Estimated by a model fitted to DFT

Compound	Theory	Work of separation [J/m²]
monoclinic NbAs<sub>2</sub>(20-1) grown on cubic V<sub>3</sub>Sn(110)	ML-estimated r²SCAN+rVV10	3.94
cubic Nb<sub>3</sub>Sn(110) grown on cubic LaPd<sub>3</sub>(111)	ML-estimated r²SCAN+rVV10	3.24